Estimates from a network trained on simulations for possibly hypothetical materials.

amorphous Ge57Se43 / ML-r²SCAN+rVV10 (remark: a learned potential made the glass) / density ρ: 4.8 g/cm^3
amorphous 76.4In2O3-12.3Ga2O3-11.3WO3 (mol%) / ML-r²SCAN+rVV10 (remark: a learned potential made the glass) / density ρ: 6.8 g/cm^3
amorphous 52.7Y2O3-47.3TiO2 (mol%) / ML-r²SCAN+rVV10 (remark: a learned potential made the glass) / density ρ: 4.8 g/cm^3
amorphous Ga10Zr4Te86 / ML-r²SCAN+rVV10 (remark: a learned potential made the glass) / density ρ: 5.6 g/cm^3
amorphous 74B2O3-20Ga2O3-6Nb2O5 (mol%) / ML-r²SCAN+rVV10 (remark: a learned potential made the glass) / density ρ: 2.6 g/cm^3
amorphous 72.4In2O3-27.6BaO (mol%) / ML-r²SCAN+rVV10 (remark: a learned potential made the glass) / density ρ: 6.6 g/cm^3
amorphous Mg0.5Si0.5O1.369N0.087 / ML-r²SCAN+rVV10 (remark: a learned potential made the glass) / density ρ: 2.8 g/cm^3
amorphous Si0.89Al0.11O0.973N0.648 / ML-r²SCAN+rVV10 (remark: a learned potential made the glass) / density ρ: 2.7 g/cm^3
amorphous Mo56Ba21Zr23 / ML-DFT (r2SCAN) (remark: a learned potential made the glass) / density ρ: 6.8 g/cm^3
amorphous Ge33Te46Se21 / ML-r²SCAN+rVV10 (remark: a learned potential made the glass) / density ρ: 5.1 g/cm^3
amorphous Sb17In4Te79 / ML-r²SCAN+rVV10 (remark: a learned potential made the glass) / density ρ: 5.9 g/cm^3
amorphous Co55Fe29B16 / ML-DFT (r2SCAN) (remark: a learned potential made the glass) / density ρ: 8.1 g/cm^3
amorphous Co8Te92 / ML-r²SCAN+rVV10 (remark: a learned potential made the glass) / density ρ: 5.8 g/cm^3
amorphous Sb10Te65In25 / ML-r²SCAN+rVV10 (remark: a learned potential made the glass) / density ρ: 5.8 g/cm^3
amorphous As23Se41Te16S20 / ML-r²SCAN+rVV10 (remark: a learned potential made the glass) / density ρ: 4.3 g/cm^3
amorphous 93TeO2-7Nb2O5 (mol%) / ML-r²SCAN+rVV10 (remark: a learned potential made the glass) / density ρ: 5.5 g/cm^3